non-crystalline tungsten silicon boron germanium oxide (Si/(W+Si+B+Ge) = 0.25, B/(W+Si+B+Ge) = 0.22, Ge/(W+Si+B+Ge) = 0.13) by ML-r2SCAN with HSE06's shift (remark: a learned potential made the glass; this method failed a lab check) => predicted optical band gap Eg from the Tauc plot 4.42 eV
Zn0.25Cd0.75Se/MgSe0.75Te0.25 heterojunction (substrate: Zn0.375Cd0.625Se(001)) by ML-HSE06 with spin–orbit coupling (remark: this method failed a lab check) => conduction-band offset (MgSe0.75Te0.25 minus Zn0.25Cd0.75Se) 1.16 eV